Cu2SnTe3(010)/cubic C(100) by ML-r²SCAN+rVV10 (remark: this method failed a lab check) -> W_sep 1.82 J/m^2
I41md NbAs(001) on I-42m Cu2CdGeSe4(001) by ML-r²SCAN+rVV10 (remark: this method failed a lab check) -> W_sep 2.70 J/m^2
F-43m InAs(110) on Cmc21 Gd3GaO6(110) by ML-r²SCAN+rVV10 (remark: this method failed a lab check) -> W_sep 0.66 J/m^2
PtAs2(100)/Ba2Nb2O7(010) [Cmc21] by ML-r²SCAN+rVV10 (remark: this method failed a lab check) -> W_sep 0.47 J/m^2
In(001)/SrCaSi(100) by ML-r²SCAN+rVV10 (remark: this method failed a lab check) -> W_sep 1.20 J/m^2
HoS(100)/AlGaAs2(100) [zincblende (110)] by ML-r²SCAN+rVV10 (remark: this method failed a lab check) -> W_sep 1.20 J/m^2
Fm-3m YH2(111) on P63/mmc Hf2S(0001) by ML-r²SCAN+rVV10 (remark: this method failed a lab check) -> W_sep 2.43 J/m^2
Sr2Nb5O9(001)/InGaAs2(001) [zincblende (100)], fit 2 by ML-r²SCAN+rVV10 (remark: this method failed a lab check) -> W_sep 1.20 J/m^2
tetragonal YSi2(103)/Na2HgO2(001) by ML-r²SCAN+rVV10 (remark: this method failed a lab check) -> W_sep 1.16 J/m^2
RuB2(110)/GeF2(011) by ML-r²SCAN+rVV10 (remark: this method failed a lab check) -> W_sep 0.89 J/m^2
InP(110)/LaGaO3(001) by ML-r²SCAN+rVV10 (remark: this method failed a lab check) -> W_sep 1.17 J/m^2
TiO2(112) [I41/amd]/Li2O(111) by ML-r²SCAN+rVV10 (remark: this method failed a lab check) -> W_sep 0.48 J/m^2
CrCl3(0001)/RbN3(001) by ML-r²SCAN+rVV10 (remark: this method failed a lab check) -> W_sep 0.20 J/m^2
KZnF3(110)/HgF2(111), fit 2 by ML-r²SCAN+rVV10 (remark: this method failed a lab check) -> W_sep 1.03 J/m^2
AgCl(110)/Bi2Al4O9(010) by ML-r²SCAN+rVV10 (remark: this method failed a lab check) -> W_sep 0.55 J/m^2
YSe(100)/VN(100) by ML-r²SCAN+rVV10 (remark: this method failed a lab check) -> W_sep 1.25 J/m^2
Cu3Al(001)/CaMgC2O6(10-14) by ML-r²SCAN+rVV10 (remark: this method failed a lab check) -> W_sep 0.57 J/m^2
Cr2AlC(0001)/Mg(10-10), fit 3 by ML-r²SCAN+rVV10 (remark: this method failed a lab check) -> W_sep 2.94 J/m^2
SrS(100)/InN(10-10), fit 2 by ML-r²SCAN+rVV10 (remark: this method failed a lab check) -> W_sep 0.84 J/m^2
Pd(111)/K2Te(110), fit 2 by ML-r²SCAN+rVV10 (remark: this method failed a lab check) -> W_sep 1.26 J/m^2
Ag(110)/Sr2TiO4(001) by ML-r²SCAN+rVV10 (remark: this method failed a lab check) -> W_sep 0.82 J/m^2
Cu2GeSe3(010)/MgO(100) by ML-r²SCAN+rVV10 (remark: this method failed a lab check) -> W_sep 0.37 J/m^2
Ir(100)/Li2AgSb(100) by ML-r²SCAN+rVV10 (remark: this method failed a lab check) -> W_sep 2.94 J/m^2
Fm-3m Pt(111) on Fm-3m ScN(100) by ML-r²SCAN+rVV10 (remark: this method failed a lab check) -> W_sep 2.39 J/m^2
CuAl(11-2)/InAs(110) by ML-r²SCAN+rVV10 (remark: this method failed a lab check) -> W_sep 1.34 J/m^2
Pm-3m NiAl(111) on P-3m1 CaMg2Sb2(10-11) by ML-r²SCAN+rVV10 (remark: this method failed a lab check) -> W_sep 1.71 J/m^2
K3OI(110)/K3As(10-10) by ML-r²SCAN+rVV10 (remark: this method failed a lab check) -> W_sep 0.64 J/m^2
C2/c SrSiO3(100) on Fm-3m Ac(111) by ML-r²SCAN+rVV10 (remark: this method failed a lab check) -> W_sep 1.08 J/m^2
Pt2Si3(10-10)/Sb2Se3(100) by ML-r²SCAN+rVV10 (remark: this method failed a lab check) -> W_sep 0.68 J/m^2
NiB(010)/SrIn2O4(001) by ML-r²SCAN+rVV10 (remark: this method failed a lab check) -> W_sep 1.36 J/m^2
Ni3P(110)/BiNbO4(010) by ML-r²SCAN+rVV10 (remark: this method failed a lab check) -> W_sep 0.83 J/m^2
PtP2(110)/WSe2(0001), fit 2 by ML-r²SCAN+rVV10 (remark: this method failed a lab check) -> W_sep 0.35 J/m^2